Predictions of a model fitted to DFT for real and hypothetical materials (not simulated directly):

[ML-r2SCAN+U] CoTi₂O₂(AsO₄)₂ (P2₁/c): vibrational free energy (200 K) = 67.8 meV/atom
[ML-DFT (r2SCAN)] Tl2CdRu2O8 (P-1): hole density of states mass = 4.3 m_e
[ML-DFT (r2SCAN)] ZnB₂GeN₄ (I4̄2m), absolute temperature 300 K: frequency below which heat is carried (90%) = 272 cm-1
[ML-r2SCAN+D4] HfCu₇Se₄S₂ (I4mm): size of the spin polarisation at Fermi level = 12.2 %